Surrogate-model predictions

estimated r2SCAN+rVV10 run on ScRh₃(100) [Pm3̄m]/ZrAl₃(001) [I4/mmm] finished: work per unit area to separate the interface into two free surfaces = 6.62 J m⁻²
estimated r2SCAN+rVV10 run on Nb(110) [Im3̄m]/Nb₂O₅(001) [C2/c] (remark: this method failed a lab check: work of separation) finished: work per unit area to separate the interface into two free surfaces = 2.61 J m⁻²
estimated r2SCAN+rVV10 run on TaB(001) [Cmcm]/CuS(0001) [P6₃/mmc] finished: work per unit area to separate the interface into two free surfaces = 3.03 J m⁻²
estimated r2SCAN+rVV10 run on HfW₂(110) [Fd3̄m]/RuAl(110) [Pm3̄m] finished: work per unit area to separate the interface into two free surfaces = 4.93 J m⁻²
estimated r2SCAN+rVV10 run on P-3m1 Sc2C(01-11) on Pn-3m SiC2N4(110) (remark: this method failed a lab check: work of separation) finished: work per unit area to separate the interface into two free surfaces = 1.18 J m⁻²
estimated r2SCAN+rVV10 run on Cd(0001) on RuO2(110) (rutile structure) (remark: this method has passed no lab check, and failed one on pairs that react) finished: reversible work per unit area to separate the interface into two free surfaces = 1.4 J m⁻²
estimated r2SCAN+rVV10 run on RbNdSe₂(101̄4) [R3̄m]/HfSe₃(001) [P2₁/m] finished: work per unit area to separate the interface into two free surfaces = 0.36 J m⁻²
estimated r2SCAN+rVV10 run on NbN(100) [Fm3̄m]/Li(100) [Im3̄m] finished: work per unit area to separate the interface into two free surfaces = 1.65 J m⁻²
estimated r2SCAN+rVV10 run on C(111) [Fd3̄m]/CsO(011) [Immm] finished: work per unit area to separate the interface into two free surfaces = 0.56 J m⁻²
estimated r2SCAN+rVV10 run on I41/a BaMoO4(101) on P42/mnm ZnF2(101) finished: work per unit area to separate the interface into two free surfaces = 0.71 J m⁻²
estimated r2SCAN+rVV10 run on TmTl(100) [Pm3̄m]/ZnAs(100) [Pbca] (remark: this method failed a lab check: work of separation) finished: work per unit area to separate the interface into two free surfaces = 2.34 J m⁻²
estimated r2SCAN+rVV10 run on Co₂FeAl(110) [Fm3̄m]/ZrMo₂(110) [Fd3̄m] finished: work per unit area to separate the interface into two free surfaces = 4.17 J m⁻²
estimated r2SCAN+rVV10 run on RbNdO₂(101̄4) [R3̄m]/Cu₂SnS₃(010) [Cc] finished: work per unit area to separate the interface into two free surfaces = 1 J m⁻²
estimated r2SCAN+rVV10 run on Nb₅B₆(010) [Cmmm]/Hf(101̄1) [P6₃/mmc] finished: work per unit area to separate the interface into two free surfaces = 4.56 J m⁻²
estimated r2SCAN+rVV10 run on Ti₅Te₄(100) [I4/m]/YAg(110) [Pm3̄m] finished: work per unit area to separate the interface into two free surfaces = 1.1 J m⁻²
estimated r2SCAN+rVV10 run on Ca₅P₃O₁₂F(0001) [P6₃/m]/PbBr₂(001) [Pnma] finished: work per unit area to separate the interface into two free surfaces = 0.43 J m⁻²